Estimated by a model fitted to DFT

## Pt (111)/BeO (10−10) interface
estimated r²SCAN+rVV10 results
remark: this method failed a lab check: a work of adhesion's change between two substrates
reversible work per unit area to separate the interface into two free surfaces: 0.81 J m-2

## Fm-3m Al(111) on Fm-3m Ar(110)
estimated r²SCAN+rVV10 results
remark: this method failed a lab check: work of separation
work per unit area to separate the interface into two free surfaces: 0.13 J m-2

## bcc Nb (110) grown on hexagonal Ti (0001)
estimated r²SCAN+rVV10 results
work per unit area to separate the interface into two free surfaces: 4.41 J m-2

## monoclinic CoGe (100) grown on cubic SrO (100)
estimated r²SCAN+rVV10 results
remark: this method failed a lab check: work of separation
work per unit area to separate the interface into two free surfaces: 1.21 J m-2

## P63/mmc MnTe(10-10) on P-3m1 SrMg2As2(10-11)
estimated r²SCAN+rVV10 results
work per unit area to separate the interface into two free surfaces: 0.42 J m-2

## fluorite-type RaF2 (111) grown on tetragonal Bi2O2Se (101)
estimated r²SCAN+rVV10 results
work per unit area to separate the interface into two free surfaces: 0.74 J m-2

## cubic Nb3Al2C (100) grown on orthorhombic BaPd (010)
estimated r²SCAN+rVV10 results
work per unit area to separate the interface into two free surfaces: 1.75 J m-2

## trigonal SnS2 (0001) grown on hexagonal MoS2 (0001)
estimated r²SCAN+rVV10 results
work per unit area to separate the interface into two free surfaces: 0.27 J m-2

## cubic MgAu (110) grown on tetragonal TaAs (103)
estimated r²SCAN+rVV10 results
work per unit area to separate the interface into two free surfaces: 1.47 J m-2

## cubic LiZn (100) grown on tetragonal W5Si3 (100)
estimated r²SCAN+rVV10 results
work per unit area to separate the interface into two free surfaces: 2.4 J m-2

## cubic BAs (100) grown on TiO2 (110) [P42/mnm]
estimated r²SCAN+rVV10 results
work per unit area to separate the interface into two free surfaces: 0.94 J m-2

## cubic ScAl3 (110) grown on tetragonal Li2CN2 (101)
estimated r²SCAN+rVV10 results
remark: this method failed a lab check: work of separation
work per unit area to separate the interface into two free surfaces: 0.64 J m-2